Compound & Space group & Method & Result \\
\hline
radium niobium oxide (Ra5Nb6O18) & P3m1 & ML-r²SCAN & E 206 GPa \\
Al2AsTe & P-4m2 & ML-r²SCAN & lattice vibrational free energy at 1000 K -368 meV atom⁻¹ \\
Sc3In9HgF21 & Imma & ML-r2SCAN shifted to the HSE06 gap & direct optical absorption onset E_onset at 1 μm⁻¹ 2.03 eV \\
orthorhombic antiperovskite Ca3AsN(100)/orthorhombic LaGaO3(100) interface & - & ML-r2SCAN+rVV10 & interface dipole (ID) -1.21 eV \\